Values estimated by a neural network for known or invented materials (not first-principles results).

Calculations on S5 Sc7 Se3 (space group P63mc, #186) with ML-r²SCAN yield a bulk modulus B of 87 GPa.

With ML-HSE06 with spin–orbit coupling, we obtain for the interface of GaSb0.875As0.125 with Ga0.125Al0.875Sb on a (001) In0.9375Al0.0625As0.4375Sb0.5625 substrate (remark: this method failed a lab check) a valence band offset (GaAs0.125Sb0.875 relative to Al0.875Ga0.125Sb) of 0.44 eV.

Calculations on the Be3 S1 Te2(310) surface (space group Cmc21, #36) with ML-r²SCAN yield a surface energy of 0.41 J m⁻².

Calculations on H4 Hg1 Rb2 (space group P21/m, #11) with ML-HSE06 yield a predicted energy band gap of 4.11 eV.

Calculations on InGaP2(001) covered by PdCu3 with ML-r²SCAN yield an energy per unit interface area of 0.52 J m⁻².

With ML-r²SCAN, we obtain for Ti2N (dititanium nitride) (space group I41/amd, #141) (remark: without LO-TO splitting) a top zone-centre optical mode of 637 cm⁻¹.

Calculations on MgGa2O4 (magnesium gallate) (space group P4122, #91) with ML-HSE06 yield a static dielectric constant of 9.6.

Calculations on La1 Mg1 Rh4 Zn2 (space group R-3m, #166) with ML-r²SCAN yield an E_form of -0.50 eV/atom.